Properties predicted by machine learning for possibly hypothetical materials (not simulated directly).

Formula, Symmetry, Case, Method, Surface energy [J/m2]
InB8MoW6, Pmm2, (110) surface, ML-DFT (PBEsol), 2.21
Mg20PdS21, C2/m, (20-1) surface, ML-r2SCAN meta-GGA, 0.54
LaLuO3, Pnma, (011) surface, ML-r2SCAN meta-GGA, 1.37
Cs2SnGa, Cmcm, (110) surface, ML-r2SCAN+rVV10, 0.25
TmMnGe, C2/m, (131) surface, ML-r2SCAN meta-GGA, 1.32
ReFe3, Pm-3n, (221) surface, ML-DFT (PBEsol), 3.45
NaGdSi2N4, Pc, (010) surface, ML-r2SCAN meta-GGA, 1.59
Mg2In3, Cmmm, (101) surface, ML-r2SCAN+rVV10, 0.64
Rb2WO4, C2/m, (40-1) surface, ML-r2SCAN+rVV10, 0.33
Cd2In2S5, C2, (001) surface, ML-r2SCAN+rVV10, 0.54
LaY3Ni2Sn2S12, Pmm2, (011) surface, ML-r2SCAN+rVV10, 0.79
RbOsCl6, R-3m, (02-21) surface, ML-r2SCAN+rVV10, 0.18
Lu2Ti2O7, C2/m, (001) surface, ML-r2SCAN meta-GGA, 1.25
Hg2VO3(PO4), Cm, (010) surface, ML-r2SCAN meta-GGA, 0.50
Zn2Fe3, R-3m, (0001) surface, ML-r2SCAN meta-GGA, 1.39
ScZrS3, P21/m, (001) surface, ML-r2SCAN meta-GGA, 0.43
ordered Mg0.25Zn0.75Po, I-42m, (102) surface, ML-r2SCAN+rVV10, 0.38
BaTa3Al5Pd, Ccce, (110) surface, ML-DFT (PBEsol), 1.32
AgScCr2O7, C2, (100) surface, ML-r2SCAN+U, 0.54
ZrTi3O3, C2/m, (100) surface, ML-r2SCAN meta-GGA, 1.53
Cs4BeSb2, R-3m, (01-18) surface, ML-r2SCAN+rVV10, 0.24
Ba2LaMg5O15, P4/mbm, (100) surface, ML-r2SCAN meta-GGA, 0.76
TiNbCrPdO8, Cmcm, (011) surface, ML-r2SCAN meta-GGA, 1.05
FeP, Pnma, (101) surface, ML-r2SCAN meta-GGA, 1.76
Mn4Cr2Pd3Se4S8, Pmmm, (100) surface, ML-r2SCAN meta-GGA, 0.54
Nb3V2B6, Cmmm, (111) surface, ML-r2SCAN meta-GGA, 3.15
K8(SH)4(SeH)3F, Pm, (100) surface, ML-r2SCAN+rVV10, 0.27
Zr4CGa, R3m, (0001) surface, ML-r2SCAN meta-GGA, 1.67
Sc3AsSe, P21/m, (100) surface, ML-r2SCAN meta-GGA, 0.92
Ba3Pd2Bi7, Cmmm, (100) surface, ML-r2SCAN+rVV10, 0.57
C17H15CdNO6, C2/c, (10-1) surface, ML-r2SCAN+rVV10, 0.21
Ni3Pt, Cmcm, (001) surface, ML-r2SCAN meta-GGA, 2.12